# Estimates from a network trained on simulations for real and hypothetical materials

We ran ML-r²SCAN on V2ThSrO8 (I-4m2, no. 119) and found that its formation energy is -3.2 eV per atom.
We ran ML-r2SCAN+rVV10 with HSE06 band edges on sodium (110) on yttrium orthovanadate (110) and found that its electron barrier is 0.1 eV.
When KNbO3/AgNbO3 on CaZrO3(001) is calculated with an ML model of a dielectric-dependent hybrid + spin-orbit coupling (remark: this method failed a lab check), the hole barrier from the first layer into the second is -0.6 eV.
When In0.0625Ga0.9375As/Al0.5Ga0.5As on In0.0625Ga0.9375As(001) is calculated with ML-HSE06 + spin-orbit coupling (remark: this method failed a lab check), the hole barrier from the first layer into the second is 0.3 eV.
We ran ML-HSE06 + spin-orbit coupling on the Si1−xGex (x = 0.96875)/aluminum arsenide heterojunction on GaAs(001) (remark: this method failed a lab check) and found that its electron barrier from the first layer into the second is 0.0 eV.
When a La_{H} center in C7H9N2O4P (P-1, no. 2) is calculated with ML-r2SCAN with HSE06 band edges (remark: further charges may be stable), the transition level above valence band (0/-1) is 3.4 eV.
We ran ML-r2SCAN+rVV10 on Ru2Ag6Cd4Lu3Dy9 (Pmma, no. 51) (remark: 4f levels left out) and found that its predicted band gap is 0.0 eV.
We ran ML-r2SCAN+D4 on Mo7HfSe16 (Cm, no. 8) and found that its shear modulus is 30 GPa.
When the In0.25Ga0.75As0.75Sb0.25/InxGa1−xAs (x = 0.8125) heterojunction on InP(001) is calculated with ML-HSE06 + spin-orbit coupling (remark: this method failed a lab check), the electron barrier from the first layer into the second is -0.3 eV.
We ran ML-r²SCAN on the nickel disilicide/cadmium selenide (0001) interface and found that its interface energy is 0.9 J/m².
We ran an ML model of the study of adsorption in HSE06+D4 (starting from r2SCAN+rVV10's structures) on TiRhMnSe4 (010) (Cm, no. 8) and found that its adsorption energy of Cl by HSE06+D4 is -1.1 eV.
When AuLaS2 (R-3c, no. 167) is calculated with ML-r2SCAN+rVV10, the mean electron effective mass is 0.7 electron masses.